Compound  Symmetry  Case  Method  ΔEf [eV]
RbRaAs  Cmme, no. 67  V_Ra⁰ center, in the radium-rich limit  ML-r2SCAN meta-GGA  2.77
SrZnOS  Cmcm, no. 63  V_O⁰ center, in the oxygen-rich limit  ML-r2SCAN meta-GGA  4.83